Within ML-HSE, ScSeO4·H2O (C2/c) is found to have an optical permittivity ε_opt of 2.92.

Within ML-HSE, K2NiPd2O6 (C2/m, #12) is found to have an optical permittivity ε_opt of 4.95.

RbRa3ScH12S11 (R-3m, #166) was studied in ML-HSE, where its optical permittivity ε_opt equals 3.50.

Ca3Ga2As4 (C2/c) was studied in ML-r²SCAN, where its ion-clamped dielectric constant (r²SCAN) equals 9.8.